Machine-learning estimates, not calculations

Fd-3m LiGa(100)/P4/mmm MnPt(001) stack by ML-r2SCAN+rVV10 → interfacial work of separation 2.8 J/m^2